Properties predicted by machine learning for possibly hypothetical materials (not simulated directly).

When Ba2TiFeCu5O10 in P-1 is calculated with ML-r²SCAN+U, the shear modulus is 43.7 GPa.
When NaAgSe in #9 is calculated with ML-r²SCAN+rVV10, the shear modulus is 12.4 GPa.
We ran ML-r²SCAN+rVV10 on CsAcTiS4 in #11 and found that its shear modulus is 11.2 GPa.
We ran ML-r²SCAN on Y2Ir3BeAl4 in #115 and found that its shear modulus is 26.5 GPa.
When Sc2AlGa4Cu4 in #5 is calculated with ML-r²SCAN, the shear modulus is 60 GPa.
When HfZrTi2P2 in #107 is calculated with ML-r²SCAN, the shear modulus is 94 GPa.
When La2Ni2Zn in #65 is calculated with ML-r²SCAN, the shear modulus is 20.9 GPa.
When CaHf3Ag4 in #123 is calculated with ML-r²SCAN, the shear modulus is 32.4 GPa.